Estimated by a model fitted to DFT

At the ML-predicted HSE06 level, Re on interstitial sites with charge +2 in SiC (4H) shows an energy barrier for diffusion (excluding formation) of 2.85 eV.